Neural-network predictions for known or invented materials

When non-crystalline Zr0.45Hf0.31Si0.24O2 is calculated with ML-r²SCAN with HSE06's shift (remark: a learned potential made the glass; this method failed a lab check), the index of refraction (n) for 633 nm light is 1.994.
When non-crystalline Hf0.45Ge0.28Al0.27O1.865 is calculated with ML-r²SCAN with HSE06's shift (remark: a learned potential made the glass; this method failed a lab check), the index of refraction (n) for 633 nm light is 1.902.
When amorphous Zr46Ti34Ta20 oxide is calculated with ML-r²SCAN with HSE06's shift (remark: a learned potential made the glass; this method failed a lab check), the index of refraction (n) for 633 nm light is 2.250.
We ran ML-r²SCAN with HSE06's shift on non-crystalline silicon hafnium boron oxynitride (Hf/(Si+Hf+B) = 0.12, B/(Si+Hf+B) = 0.07, N/(N+O) = 0.59) (remark: a learned potential made the glass; this method failed a lab check) and found that its index of refraction (n) for 633 nm light is 1.900.
We ran ML-r²SCAN with HSE06's shift on non-crystalline silicon magnesium zirconium oxynitride (Mg/(Si+Mg+Zr) = 0.3, Zr/(Si+Mg+Zr) = 0.06, N/(N+O) = 0.62) (remark: a learned potential made the glass; this method failed a lab check) and found that its index of refraction (n) for 633 nm light is 1.921.
When non-crystalline Na0.33Zr0.3Si0.2La0.17O1.42 is calculated with ML-r²SCAN with HSE06's shift (remark: a learned potential made the glass; this method failed a lab check), the index of refraction (n) for 633 nm light is 1.842.
We ran ML-r²SCAN with HSE06's shift on a-Hf0.5Ti0.36Ta0.14Ox (remark: a learned potential made the glass; this method failed a lab check) and found that its index of refraction (n) for 633 nm light is 2.204.
We ran ML-r²SCAN with HSE06's shift on non-crystalline silicon lanthanum oxynitride (La/(Si+La) = 0.33, N/(N+O) = 0.36) (remark: a learned potential made the glass; this method failed a lab check) and found that its index of refraction (n) for 633 nm light is 1.909.
When non-crystalline Hf0.45Sn0.28Si0.27O2 is calculated with ML-r²SCAN with HSE06's shift (remark: a learned potential made the glass; this method failed a lab check), the index of refraction (n) for 633 nm light is 1.905.
When amorphous La72Hf17Ta11 oxide is calculated with ML-r²SCAN with HSE06's shift (remark: a learned potential made the glass; this method failed a lab check), the index of refraction (n) for 633 nm light is 2.077.
When non-crystalline silicon calcium oxynitride (Ca/(Si+Ca) = 0.14, N/(N+O) = 0.36) is calculated with ML-r²SCAN with HSE06's shift (remark: a learned potential made the glass; this method failed a lab check), the index of refraction (n) for 633 nm light is 1.710.
When non-crystalline Al0.78Ba0.14La0.08O1.43 is calculated with ML-r²SCAN with HSE06's shift (remark: a learned potential made the glass; this method failed a lab check), the index of refraction (n) for 633 nm light is 1.710.
When a-Sn0.66W0.13Al0.12Hf0.09Ox is calculated with ML-r²SCAN with HSE06's shift (remark: a learned potential made the glass; this method failed a lab check), the index of refraction (n) for 633 nm light is 2.022.
We ran ML-r²SCAN with HSE06's shift on non-crystalline Ta0.46Nb0.32Hf0.22O2.39 (remark: a learned potential made the glass; this method failed a lab check) and found that its index of refraction (n) for 633 nm light is 2.105.
When non-crystalline silicon boron oxynitride (B/(Si+B) = 0.08, N/(N+O) = 0.85) is calculated with ML-r²SCAN with HSE06's shift (remark: a learned potential made the glass; this method failed a lab check), the index of refraction (n) for 633 nm light is 1.965.
We ran ML-r²SCAN with HSE06's shift on amorphous Ti62Hf32Si6 oxide (remark: a learned potential made the glass; this method failed a lab check) and found that its index of refraction (n) for 633 nm light is 2.247.
We ran ML-r²SCAN with HSE06's shift on amorphous Cu51Si42Hf7 oxide (remark: a learned potential made the glass; this method failed a lab check) and found that its index of refraction (n) for 633 nm light is 1.763.
When amorphous Ba57Ni37Ge6 oxide is calculated with ML-r²SCAN with HSE06's shift (remark: a learned potential made the glass; this method failed a lab check), the index of refraction (n) for 633 nm light is 1.958.
When non-crystalline P0.74Te0.13Hf0.13O2.37 is calculated with ML-r²SCAN with HSE06's shift (remark: a learned potential made the glass; this method failed a lab check), the index of refraction (n) for 633 nm light is 1.691.
When non-crystalline Hf0.96Ba0.04O1.96 is calculated with ML-r²SCAN with HSE06's shift (remark: a learned potential made the glass; this method failed a lab check), the index of refraction (n) for 633 nm light is 2.073.
When non-crystalline Ta0.52Hf0.31Ti0.17O2.26 is calculated with ML-r²SCAN with HSE06's shift (remark: a learned potential made the glass; this method failed a lab check), the index of refraction (n) for 633 nm light is 2.137.
When amorphous Al79Si21 oxide is calculated with ML-r²SCAN with HSE06's shift (remark: a learned potential made the glass; this method failed a lab check), the index of refraction (n) for 633 nm light is 1.636.
We ran ML-r²SCAN with HSE06's shift on amorphous Fe78Si16Sr6 oxide (remark: a learned potential made the glass; this method failed a lab check) and found that its index of refraction (n) for 633 nm light is 1.936.
When non-crystalline Ga0.81Ge0.13Al0.06O1.57 is calculated with ML-r²SCAN with HSE06's shift (remark: a learned potential made the glass; this method failed a lab check), the index of refraction (n) for 633 nm light is 1.861.